# Predictions of a model fitted to DFT for real and hypothetical materials (not first-principles results)

[ML-r2SCAN + spin-orbit coupling] InSbSe in Cm: spin splitting ΔEVB = 53.99 meV
[ML-r2SCAN + spin-orbit coupling] Ni3Si2O7 in R-3c: spin splitting ΔEVB = 0.00 meV
[ML-r2SCAN + spin-orbit coupling] Sr3BSbN2 in Pm-3m: spin splitting ΔEVB = 0.00 meV
[ML-r2SCAN + spin-orbit coupling] Ag2HfP2O6 in C2/m: spin splitting ΔEVB = 0.00 meV
[ML-r2SCAN + spin-orbit coupling] ordered Sr0.25Ca0.75F2 in Pm-3m: spin splitting ΔEVB = 0.00 meV
[ML-r2SCAN + spin-orbit coupling] Re2Y7Ca7Ba7Sb7O49 in P-1: spin splitting ΔEVB = 0.00 meV
[ML-r2SCAN + spin-orbit coupling] C10H12MnN2O8S2 in P2_1/c: spin splitting ΔEVB = 0.00 meV
[ML-r2SCAN + spin-orbit coupling] Sn2TlRbSe2S4 in P2: spin splitting ΔEVB = 7.99 meV